Surrogate-model predictions

{"compound": "4H-SiC", "system": "interstitial Cr in charge state +3", "method": "ML-predicted r2SCAN", "migration barrier [eV]": 2.98}